| formula | symmetry | functional | DOS(E_F) [per eV per atom] |
|---|---|---|---|
| Pt5Ru3Sc2 | I-43m | ML-r2SCAN | 0.78 |
| Zn3IrRu2 | P4/mmm | ML-r2SCAN | 0.72 |
| YCrS | P3m1 | ML-r2SCAN | 0.224 |
| Co12Yb6Ge4C | Im-3m | ML-r2SCAN | 1.07 |
| Np3B20 | Cmmm | ML-r2SCAN | 0.207 |
| Sn2PtSc2 | C2/m | ML-r2SCAN | 0.624 |
| ordered V2Si0.5Ge0.5Te4 | C2 | ML-r2SCAN+rVV10 | 0.223 |
| Sc8GeTe4S3 | R-3m | ML-r2SCAN+rVV10 | 0.465 |
| In4Pt2Ir2La3 | Immm | ML-r2SCAN | 0.517 |
| Zr4NiCoAs2 | Pm | ML-r2SCAN | 0.538 |
| Sn4Cu4Gd3 | Immm | ML-r2SCAN | 0.196 |
| ordered Ca0.5Sr0.5Ni | Pmc21 | ML-r2SCAN | 0.501 |
| Nb2Ta4Ti5 | P-1 | ML-r2SCAN | 1.41 |
| Mo2PdBa | I4/mmm | ML-r2SCAN | 0.630 |
| InZnU6 | Pm-3 | ML-r2SCAN | 1.48 |
| Mn2Se3 | C2/m | ML-r2SCAN | 0.273 |